These calculated values have been blurred a little, so none is exact.

Here the upper bound on the migration barrier (in all three dimensions) for Au migration by the interstitial mechanism in La2O3 (P-3m1, hexagonal, charge +1) is given by approximate DFT (r2SCAN) as 1.33 eV.
The table lists the approximate DFT (r2SCAN) upper bound on the migration barrier (in all three dimensions) for Cu migration by the interstitial mechanism in SiO2 (P3221, α-quartz, charge +1) as about 0.73 eV.
The approximate DFT (r2SCAN) functional places the upper bound on the migration barrier (in all three dimensions) for Ru migration by the interstitial mechanism in SiC (P63mc, 4H, charge +2) at 3.94 eV.
Density functional theory with approximate DFT (r2SCAN) puts the upper bound on the migration barrier (in all three dimensions) for interstitial Pt diffusion in beryllium oxide (P6₃mc, wurtzite, q=0) at about 1.63 eV.
For the upper bound on the migration barrier (in all three dimensions) of interstitial Na diffusion in silica (P3₂21, α-quartz, q=+1), approximate DFT (r2SCAN) yields 0.9 eV.
The entry for interstitial Cr diffusion in yttrium fluoride (Pnma, orthorhombic, q=0, unpaired electrons: 4) records the approximate DFT (r2SCAN) upper bound on the migration barrier (in all three dimensions) as 0.99 eV.
The approximate DFT (r2SCAN) value of the upper bound on the migration barrier (within the (2 0 -1) plane) for interstitial As diffusion in aluminum oxide (C2/m, θ-phase, q=-1) is 3.5 eV.
In this work, the upper bound on the migration barrier (in all three dimensions) for W migration by the interstitial mechanism in YOF (R-3m, rhombohedral, charge +6) (remark: r2SCAN's barrier changed by -1.82 eV from the smaller supercell to the larger, so it may not be converged in the cell's size; In r2SCAN another form that isn't compact lies up to 0.2 eV below the one that the barrier counts from; In r2SCAN the search met a form with two or more host atoms on other elements' sites, 4.0 eV under the path's top; The r2SCAN search in 96 sites also met a path whose top is at only about 1.3 eV; The lowest form's or the saddle's largest moves, in the smaller cell and then in HSE06, add up to over 0.8 Å, so HSE06's value is less sure) at the approximate DFT (r2SCAN) level is 4.1 eV.
The approximate DFT (r2SCAN) result for the upper bound on the migration barrier (within the (1 0 0) plane) of interstitial Sn diffusion in aluminum oxide (C2/m, θ-phase, q=+4) (remark: r2SCAN's barrier changed by +0.51 eV from the smaller supercell to the larger, so it may not be converged in the cell's size; In r2SCAN a form with the displaced host atom further from the guest, or the host further rearranged, lies up to 0.4 eV below the lowest compact form; The r2SCAN search in 100 sites also met a path whose top is at only about 1.6 eV) is about 3.06 eV.
